MgCo (space group Fd-3m), (100)-oriented surface / ML-DFT (r2SCAN) / work function: 3.67 eV